# Learned estimates of DFT results (not calculations)

formula, symmetry, theory, R(450 nm) [%]
Sc2Au7Zn12, C222, ML-r²SCAN, 61
SrN4, No. 2, ML-r²SCAN, 43
InGaCu4Ag12, P422, ML-r²SCAN, 62
Sr3RhAu, No. 14, ML-r²SCAN, 46
Co2N, Pbcn, ML-r²SCAN, 55
Rb3KHg2F9, No. 164, ML-r²SCAN, 6
YNiGa2Al4, No. 123, ML-r²SCAN, 54
LaNi4As3, P4/mmm, ML-r²SCAN, 39
LaHfPd, P4/nmm, ML-r²SCAN, 49
SrIr2SnSb, P21/m, ML-r²SCAN, 44
Mg9Zn9Si3Pd4Rh6, P-62m, ML-r²SCAN, 50
DyRh2Si2, No. 129, ML-r²SCAN, 45
Cu5IrZn4, No. 123, ML-r²SCAN, 54
Ag3Au2Sb, No. 123, ML-r²SCAN+rVV10, 65
Hf3ScTa3Mo2Pd, No. 111, ML-r²SCAN, 52
Ba6Lu3Mg3Sc3Pd7, No. 129, ML-r²SCAN+rVV10, 43
Ti4SiTe5, C2/m, ML-r²SCAN+rVV10, 37
GaRh2As, No. 12, ML-r²SCAN, 48
Sr16GeAsP10, No. 71, ML-r²SCAN+rVV10, 31
SrSb2Pd2, I4/mmm, ML-r²SCAN, 40
Sr2Fe2Si, No. 71, ML-r²SCAN, 45
Sn8H4CuN4NiS4, No. 131, ML-r²SCAN+rVV10, 32
HfPdTiSb, No. 129, ML-r²SCAN, 46
ZnZrP2, R-3m, ML-r²SCAN, 40